Surrogate-model predictions

Within surrogate r2SCAN+rVV10, F-43m AlP(110) on Fm-3m NaF(100) is found to have a work of separation W_sep of 0.54 J/m².
monoclinic Ir4Si5 (001) covered by cubic TaN (100) was studied in surrogate r2SCAN+rVV10, where its work of separation W_sep equals 2.85 J/m².
R-3m MoB2(10-14) on Pm-3m HoMg(100) was studied in surrogate r2SCAN+rVV10, where its work of separation W_sep equals 3.25 J/m².
Within surrogate r2SCAN+rVV10, hexagonal BaAg5 (10-10) covered by C49 ZrSi2 (001) is found to have a work of separation W_sep of 1.8 J/m².
orthorhombic WP2 (010) covered by cubic TaN (100) was studied in surrogate r2SCAN+rVV10, where its work of separation W_sep equals 1.91 J/m².
face-centered cubic Pd (100) covered by cubic ZrMo2 (111) was studied in surrogate r2SCAN+rVV10, where its work of separation W_sep equals 5.25 J/m².
cubic ZrRu (110) covered by hexagonal MoP (10-10) was studied in surrogate r2SCAN+rVV10, where its work of separation W_sep equals 4.17 J/m².
Au(001) on Ti-ended TiB2(0001) (aluminium diboride structure) was studied in surrogate r2SCAN+rVV10 (remark: this method has passed no lab check, and failed one on pairs that react), where its work of separation W_sep equals 4.43 J/m².
Pm-3m PaIr3(100) on P4/mmm SrNb4O6(001) was studied in surrogate r2SCAN+rVV10, where its work of separation W_sep equals 2.72 J/m².
Within surrogate r2SCAN+rVV10, tetragonal InGaP2 (100) [zincblende (110)] covered by orthorhombic Nb3B4 (001) (remark: this method failed a lab check: work of separation) is found to have a work of separation W_sep of 2.79 J/m².
Within surrogate r2SCAN+rVV10, Fd-3m Fe3O4(111) on R-3m B13C2(0001) is found to have a work of separation W_sep of 3.73 J/m².
hexagonal Mg (0001) covered by rhombohedral NiS (02-21) was studied in surrogate r2SCAN+rVV10, where its work of separation W_sep equals 1.76 J/m².
Within surrogate r2SCAN+rVV10, β-BaO2H2 (001) covered by orthorhombic ZrTe5 (010) (remark: this method failed a lab check: work of separation) is found to have a work of separation W_sep of 0.29 J/m².
Within surrogate r2SCAN+rVV10, Pm-3m YZn(100) on F-43m InSb(110) (remark: this method failed a lab check: work of separation) is found to have a work of separation W_sep of 1.88 J/m².
P42/n Zr3Si(100) on Fd-3m Si(100) was studied in surrogate r2SCAN+rVV10 (remark: this method failed a lab check: work of separation), where its work of separation W_sep equals 3.66 J/m².
Within surrogate r2SCAN+rVV10, cubic Nb3Sn (110) covered by cubic ScB12 (110) is found to have a work of separation W_sep of 5.94 J/m².